Estimated by a model fitted to DFT

{"compound": "α-quartz silicon(IV) oxide", "space_group": "#154", "system": "Mg_Si-O_i pair", "method": "estimated HSE06", "remark": "shallow levels aren't counted", "(2-/-) charge transition level below the CBM [eV]": 3.38}
{"compound": "bixbyite diindium trioxide", "space_group": "#206", "system": "S_O-Zn_In pair", "method": "ML-predicted HSE06", "remark": "shallow levels aren't counted", "(3+/5+) charge transition level below the CBM [eV]": 1.41}
{"compound": "wurtzite aluminium nitride", "system": "Hf_i migration, q=+1", "method": "ML-predicted r2SCAN", "migration barrier [eV]": 1.74}
{"compound": "SiC", "space_group": "F-43m", "system": "I migration by the vacancy mechanism, 3C, on Si's site, paired with a vacancy of Si, charge -1", "method": "ML-HSE06", "migration barrier [eV]": 4.79}
{"compound": "InGaZnO4", "space_group": "P2/m", "system": "La on In's site next to interstitial Cr, an ordered alloy", "method": "estimated HSE06", "association energy for La_In× + Cr_i• → (La_In–Cr_i)• (positive means attraction) [eV]": 0.21}
{"compound": "Si2N2O (disilicon dinitride oxide)", "space_group": "#36", "system": "B_Si-S_O pair", "method": "ML-HSE06", "association energy for neutral pair from neutral constituents (positive means attraction) [eV]": 1.95}
{"compound": "tetragonal SrTiO3", "space_group": "I4/mcm", "system": "Ga on Ti's site next to interstitial Co", "method": "surrogate HSE06", "remark": "shallow levels aren't counted", "(+/2+) charge transition level above the VBM [eV]": 1.03}
{"compound": "HfZrO4 (hafnium zirconate)", "space_group": "#7", "system": "S_O-Sc_Zr pair, atomically ordered alloy", "method": "estimated HSE06", "remark": "shallow levels aren't counted", "(3+/5+) charge transition level below the CBM [eV]": 4.32}
{"compound": "theta-aluminum(III) oxide", "system": "Y_Al-Zr_Al pair", "method": "ML-HSE06", "association energy for Y_Al× + Zr_Al× → (Y_Al–Zr_Al)× (positive means attraction) [eV]": 0.26}
{"compound": "alpha-gallium mononitride", "system": "Li_Ga-Na_Ga pair", "method": "ML-estimated HSE06", "association energy for Li_Ga× + Na_Ga× → (Li_Ga–Na_Ga)× (positive means attraction) [eV]": 1.82}
{"compound": "2H-tungsten(IV) selenide", "system": "In_W-Mn_i pair", "method": "surrogate HSE06", "remark": "shallow levels aren't counted", "(-/0) charge transition level above the VBM [eV]": 1.42}
{"compound": "diamond-cubic germanium", "space_group": "#227", "system": "Sb_Ge-Be_i pair", "method": "ML-HSE06", "association energy for Fermi energy at the conduction band edge (positive means attraction) [eV]": 0.35}
{"compound": "zircon-type hafnium(IV) silicate", "system": "Cl_O-Ge_Hf pair", "method": "estimated HSE06", "association energy for Cl_O• + Ge_Hf′′ → (Cl_O–Ge_Hf)′ (positive means attraction) [eV]": 1.64}
{"compound": "cubic gallium(III) antimonide", "system": "Mg_Ga-N_i pair", "method": "ML-HSE06", "association energy for neutral pair from neutral constituents (positive means attraction) [eV]": 0.97}
{"compound": "zincite (zinc monoxide)", "system": "C_O-C_O pair", "method": "ML-predicted HSE06", "remark": "shallow levels aren't counted", "(+/2+) charge transition level above the VBM [eV]": 1.41}
{"compound": "zinc-blende SiGe", "space_group": "F-43m", "system": "C on Si's site next to interstitial K, an ordered alloy", "method": "ML-HSE06", "association energy for Fermi energy at mid-gap (positive means attraction) [eV]": 0.03}
{"compound": "monoclinic hafnium(IV) oxide", "space_group": "#14", "system": "In_Hf-Re_Hf pair", "method": "ML-HSE06", "remark": "shallow levels aren't counted", "(+/2+) charge transition level above the VBM [eV]": 2.12}
{"compound": "monoclinic gallium sesquioxide", "system": "Cl_O-Si_O pair", "method": "surrogate HSE06", "association energy for Cl_O• + Si_O× → (Cl_O–Si_O)• (positive means attraction) [eV]": 0.22}
{"compound": "2H-moly disulfide", "space_group": "#194", "system": "B_Mo-Cu_i pair", "method": "ML-predicted HSE06", "association energy for Fermi energy at the valence band edge (positive means attraction) [eV]": 0.9}
{"compound": "rutile tin(IV) oxide", "space_group": "#136", "system": "Ca_Sn-N_O pair", "method": "estimated HSE06", "association energy for Ca_Sn′ + N_O•• → (Ca_Sn–N_O)• (positive means attraction) [eV]": 3.29}
{"compound": "C-type yttrium sesquioxide", "system": "Sb_Y-F_i pair", "method": "ML-estimated HSE06", "association energy for Sb_Y× + F_i′ → (Sb_Y–F_i)′ (positive means attraction) [eV]": 0.25}
{"compound": "orthorhombic yttrium(III) fluoride", "system": "Ba_i migration, q=+2", "method": "ML-estimated r2SCAN", "migration barrier [eV]": 1.66}
{"compound": "wurtzite BeO", "space_group": "P63mc", "system": "C on O's site next to interstitial Fe", "method": "ML-predicted HSE06", "remark": "shallow levels aren't counted", "(+/2+) charge transition level above the VBM [eV]": 2.81}
{"compound": "β-trisilicon tetranitride", "system": "In_Si-P_Si pair", "method": "estimated HSE06", "association energy for In_Si′ + P_Si• → (In_Si–P_Si)× (positive means attraction) [eV]": 0.8}